Properties predicted by machine learning for possibly hypothetical materials.

ML-r2SCAN+rVV10 gives Se2S in P-3m1, #164 a Debye temperature from the first moment of the phonon density of states of 286 K.

ML-r2SCAN+U predicts that the magnesium nickel chromium oxide MgNiCr4O8 in Cm, #8 has a Debye temperature from the first moment of the phonon density of states of 786 K.

ML-r²SCAN predicts that the gallium lanthanum arsenide Ga7LaAs8 in F-43m, #216 has a Debye temperature from the first moment of the phonon density of states of 317 K.

ML-r²SCAN gives KAlP2S6 in P2_1, #4 a Debye temperature from the first moment of the phonon density of states of 513 K.

ML-r2SCAN+rVV10 gives Tl3BI2Br4 in C2/m, #12 a Debye temperature from the first moment of the phonon density of states of 235 K.

ML-r²SCAN predicts that the magnesium gallium aluminum telluride MgGaAlTe4 in I-4, #82 has a Debye temperature from the first moment of the phonon density of states of 290 K.

ML-r²SCAN predicts that B6O8S in R-3, #148 has a Debye temperature from the first moment of the phonon density of states of 1327 K.

ML-r²SCAN predicts that the iron boride FeB in P-31m, #162 has a Debye temperature from the first moment of the phonon density of states of 796 K.

ML-r2SCAN+rVV10 predicts that PdSc2O5 in C2/c has a Debye temperature from the first moment of the phonon density of states of 736 K.

ML-r²SCAN predicts that the praseodymium bismuth oxide PrBiO3 in Pnma, #62 has a Debye temperature from the first moment of the phonon density of states of 489 K.

ML-r²SCAN predicts that the barium actinium sulfide BaAc2S4 in Cmcm, #63 has a Debye temperature from the first moment of the phonon density of states of 283 K.

ML-r²SCAN predicts that TbY8Zr7ClO27 in P-1 has a Debye temperature from the first moment of the phonon density of states of 648 K.